Properties predicted by machine learning for possibly hypothetical materials.

Calculations on the junction between β-AlInxGa1−xO3 (x = 0.25) and β-(AlxIn1−x)2O3 (x = 0.75) (substrate: β-Lu2O3(010)) with an ML model of a dielectric-dependent hybrid + SOC (remark: this method failed a lab check) yield a valence band lineup (first layer measured from the second layer) of 0.2 eV.
With an ML model of a dielectric-dependent hybrid + SOC, we obtain for β-Al1.5In0.5O3/β-Al1.5Ga0.5O3 on β-In0.25Ga1.75O3(001) (remark: this method failed a lab check) a valence band lineup (first layer measured from the second layer) of 0.0 eV.
With an ML model of a dielectric-dependent hybrid + SOC, we obtain for the junction between BaTiO3 and PbTiO3 (substrate: NaTa0.75Nb0.25O3(001)) (remark: this method failed a lab check) a valence band lineup (first layer measured from the second layer) of -0.9 eV.
Calculations on β-Al1.25In0.25Ga0.5O3/β-Al0.75In0.25GaO3 on β-Ga2O3(010) with an ML model of a dielectric-dependent hybrid + SOC (remark: this method failed a lab check) yield a valence band lineup (first layer measured from the second layer) of -0.2 eV.